## tetragonal Ba4RbF10 (I4/mmm, tetragonal)
ML-r²SCAN results
D(E_F): 0.678 per eV per atom

## tetragonal Sn4Cu2TiHf (P4mm, tetragonal)
ML-r²SCAN results
real dielectric function ε_1(633 nm): 3.2

## Na2NbSe3 (C2/m)
ML-r2SCAN+rVV10 and r2SCAN results
binding energy of the electron polaron: 50 meV

## RhPd2 (I41/amd)
ML-r²SCAN results
resistivity–mean free path product (ρλ): 7.7 ×10⁻¹⁶ Ω m²

## tetragonal Ca2LiNS (P4/mmm, tetragonal)
ML-HSE06 results
predicted E_g^SOC: 1.76 eV

## monoclinic Hf2Mg4O9 (C2/c, monoclinic)
ML-r2SCAN+U shifted to the HSE06 gap results
n_∞: 1.82

## monoclinic Y9Si9NiSnRh3 (P2/c, monoclinic)
ML-r²SCAN results
450 nm reflectance: 45.5 %

## Ag2GaAlSe4 (I-4), Rh on Ga's site, in the growth that favours it most
ML-r2SCAN+rVV10 with HSE06 band edges results
remark: further charges may be stable
E_f(q = 0, E_F = E_VBM): 1.42 eV